Surrogate-model predictions

## alpha-Al2O3 (space group R-3c), Ge on Al's site next to W on Al's site
estimated HSE06 hybrid DFT results
remark: shallow levels aren't counted
(+4/+3) level relative to the valence band maximum: 1.87 eV

## 4H-SiC, nearest-neighbor Ru_Si–Mg_Si pair
estimated HSE06 hybrid DFT results
binding energy for E_F at midgap (positive if bound): 1.41 eV

## zincite (ZnO), nearest-neighbor K_i–Cr_i pair
surrogate HSE06 hybrid DFT results
remark: shallow levels aren't counted
(+3/+2) level relative to the valence band maximum: 1.01 eV

## tetragonal ZrO2, N_i diffusion, q=+1
ML-predicted r2SCAN meta-GGA results
migration barrier: 1.22 eV

## wurtzite GaN, nearest-neighbor P_Ga–Al_Ga pair
estimated HSE06 hybrid DFT results
remark: shallow levels aren't counted
(+2/0) level relative to the valence band maximum: 2.95 eV

## hexagonal La2O3, Sc_i diffusion, q=+3
ML-HSE06 hybrid DFT results
migration barrier: 1.27 eV

## HfO2 (space group Pca21), K on Hf's site next to interstitial O
ML-HSE06 hybrid DFT results
binding energy for neutral defects (positive if bound): 1.59 eV

## h-BN (space group P63/mmc), Al on B's site next to Cd on B's site
surrogate HSE06 hybrid DFT results
remark: shallow levels aren't counted
(−1/−3) level relative to the valence band maximum: 5.55 eV

## zinc-blende GaP (space group F-43m, no. 216), nearest-neighbor Na_Ga–Mg_Ga pair
surrogate HSE06 hybrid DFT results
binding energy for Mg_Ga′ + Na_Ga′′ → (Mg_Ga-Na_Ga)′′′ (positive if bound): -0.71 eV

## ceria (CeO2) (space group Fm-3m), Mg on Ce's site next to a vacancy of O
ML-HSE06 hybrid DFT results
remark: shallow levels aren't counted
(+2/0) level relative to the valence band maximum: 0.94 eV

## zircon-type HfSiO4, nearest-neighbor Ti_Hf–C_Hf pair
estimated HSE06 hybrid DFT results
binding energy for C_Hf′ + Ti_Hf′ → (C_Hf-Ti_Hf)′′ (positive if bound): 0.32 eV

## rutile GeO2, nearest-neighbor H_i–Cl_i pair
estimated HSE06 hybrid DFT results
binding energy for Cl_i• + H_i• → (Cl_i-H_i)•• (positive if bound): 0.07 eV

## alpha-SnO (space group P4/nmm, no. 129), nearest-neighbor Na_i–La_Sn pair
estimated HSE06 hybrid DFT results
binding energy for La_Sn′ + Na_i• → (La_Sn-Na_i)× (positive if bound): 0.4 eV

## alpha-quartz SiO2 (space group P3221, no. 154), nearest-neighbor Ga_Si–Ca_Si pair
surrogate HSE06 hybrid DFT results
remark: shallow levels aren't counted
(+1/0) level relative to the valence band maximum: 0.99 eV

## rhombohedral LaAlO3, Au_i diffusion, q=+1
estimated HSE06 hybrid DFT results
migration barrier: 1.11 eV

## diamond-cubic Ge (space group Fd-3m), Zr on Ge's site next to interstitial O
ML-HSE06 hybrid DFT results
binding energy for Zr_Ge× + O_i× → (Zr_Ge-O_i)× (positive if bound): 0.58 eV

## GaInO$_4$Zn (space group No. 10), substitutional boron impurity at the zinc site next to a substitutional antimony impurity at the gallium site, alloy with ordered site occupancy
estimated HSE06 hybrid DFT results
binding energy for E_F at midgap (positive if bound): -0.4 eV

## bixbyite In2O3, V_In-mediated Sb_In diffusion, q=-1
ML-HSE06 hybrid DFT results
migration barrier: 2.83 eV

## HfZrO4 (space group Pc), La on Zr's site next to a vacancy of Hf, an ordered alloy
ML-predicted HSE06 hybrid DFT results
binding energy for La_Zr× + V_Hf× → (La_Zr-V_Hf)× (positive if bound): 1.36 eV

## B1 MgO, nearest-neighbor Be_Mg–Be_Mg pair
surrogate HSE06 hybrid DFT results
binding energy for neutral defects (positive if bound): 0.38 eV

## 2H-AlN, nearest-neighbor N_i–Zn_Al pair
ML-predicted HSE06 hybrid DFT results
binding energy for E_F at the VBM (positive if bound): 1.59 eV

## beta-Ga2O3 (space group C2/m, no. 12), nearest-neighbor Ti_Ga–Fe_Ga pair
ML-estimated HSE06 hybrid DFT results
remark: shallow levels aren't counted
(+2/+1) level relative to the valence band maximum: 0.35 eV

## diamond cubic Si (space group Fd-3m), S on Si's site next to interstitial Mn
ML-predicted HSE06 hybrid DFT results
binding energy for S_Si× + Mn_i• → (S_Si-Mn_i)• (positive if bound): 1.56 eV

## rutile SnO2 (space group P42/mnm, no. 136), nearest-neighbor Be_i–Ca_Sn pair
estimated HSE06 hybrid DFT results
remark: shallow levels aren't counted
(+2/+1) level relative to the valence band maximum: 0 eV

## zinc-blende SiGe (space group F-43m), In on Si's site next to Sr on Si's site, an ordered alloy
surrogate HSE06 hybrid DFT results
binding energy for neutral defects (positive if bound): 0.28 eV

## zinc-blende GaSb, Mo_i diffusion, q=+2
ML-estimated HSE06 hybrid DFT results
migration barrier: 1.05 eV

## zinc-blende ZnS, As_i diffusion, q=+1
ML-estimated r2SCAN meta-GGA results
migration barrier: 0.68 eV

## rhombohedral LiTaO3, Ru_i diffusion, q=+4
ML-HSE06 hybrid DFT results
migration barrier: 2.87 eV